Surrogate-model predictions

ML-estimated HSE06 predicts that the Y_Si-Y_Si complex in beta-Si3N4 (P63/m) has a binding energy (positive if they attract) (between neutral defects) of 0.46 eV.